Estimates for ideal, clean interfaces

| Formula | Functional | Remark | Work of separation W_sep [J/m^2] |
|---|---|---|---|
| LaSe (100) grown on Mg₃Sb₂ (101̄1) | ML-predicted r2SCAN+rVV10 | this method failed a lab check: work of separation | 1 |
| P6/mmm ScB2(10-11) on Pm-3m MgPd(110) | ML-predicted r2SCAN+rVV10 | - | 2.65 |
| P6/mmm TaB2(10-12) on P63mc CuI(10-10) | ML-predicted r2SCAN+rVV10 | this method failed a lab check: work of separation | 1.52 |
| LaNi₂ (110) grown on PrAlO₃ (101̄4) | ML-predicted r2SCAN+rVV10 | this method failed a lab check: work of separation | 1.8 |
| AlB₂ (0001) grown on BeO (101̄0) | ML-predicted r2SCAN+rVV10 | this method failed a lab check: work of separation | 0.84 |
| Fm-3m Fe3Al(100) on I4/mmm Ba3In2O6(001) | ML-predicted r2SCAN+rVV10 | this method failed a lab check: work of separation | 1.39 |
| Ni(001) on SrMoO4(001) (scheelite structure) | ML-predicted r2SCAN+rVV10 | this method failed a lab check: a work of adhesion's change between two substrates | 1.15 |
| SrAl₄O₇ (110) grown on ZrSiO₄ (110) | ML-predicted r2SCAN+rVV10 | - | 1.83 |